Using cubic Pr0.828La0.072Sb12Fe4 (Im-3)? Its ML-estimated resistivity ρ is 146 μΩ cm.

Using Ga7CoH7Cl5? Its ML-estimated volume per atom V₀ is 17.69 Å³.

Using Bi2ZnNi2Mn? Its ML-estimated transverse sound velocity is 1.89 km/s.

Using I0.05S0.95O4? Its ML-estimated bulk modulus is 7.5 GPa.

Using Sr3B1.92Br0.08N4? Its ML-estimated fundamental band gap is 2.5 electron volts.

Using W0.8Si0.2S2? Its ML-estimated electron affinity is 3.72 eV.

Using Al0.68Ga0.32As? Its ML-estimated fundamental band gap is 2.2 electron volts.

Using Gd0.94Bi0.06CoO2.968? Its ML-estimated formation energy is -2.57 eV per atom.